## monoclinic Rb₂TlCrF₆ in C2/c
ML-r2SCAN+U results
mean phonon frequency: 204 cm-1

## orthorhombic Y₃GaAl₃ in Imm2
ML-r2SCAN+rVV10 results
universal anisotropy index: 0.47

## interface between Au(001) and Mg-ended KMgF₃(001) (cubic perovskite structure)
ML-r2SCAN+rVV10 results
remark: this method failed a lab check
work of adhesion (at most twice the metal's surface energy): 0.461 J/m²

## monoclinic SrCoO₃ in C2/c
ML-r²SCAN results
distance to the next valence band of its spin: 0.011 eV

## cubic LiScNiSi in F4̄3m
ML-r²SCAN results
electron Frohlich coupling: 0.39

## chalcopyrite MgGeSb₂, at 300 K
ML-r2SCAN+rVV10 results
median lifetime (heat carriers): 84 ps

## orthorhombic Na₂AgCuBr₄ in Pmn2₁
ML-r2SCAN+rVV10 shifted to the HSE06 gap results
birefringence at 589 nm: 0.036

## monoclinic Y₆SnP₂Te₃ in C2/m
ML-r2SCAN+rVV10 results
interband ε2 (5 eV): 9.3

## rhombohedral Lu₂Sn₄Sb₂Se₁₁ in R3m
ML-r2SCAN+rVV10 results
absorption of a small sphere in water (700 to 1350 nm): 2.47 μm²/μm³

## orthorhombic RbMgCl₃ in Pna2₁
ML-r2SCAN+rVV10 and r2SCAN results
largest harvesting figure: 0.65 GPa

## Ba(OH)Br in Pnma
ML-r2SCAN and r2SCAN+rVV10 results
birefringence: 0.027

## rhombohedral K₅ZrGa₃P₆O₂₄ in R3̄c
ML-r²SCAN results
predicted least direct gap slope with log volume: -4.42 eV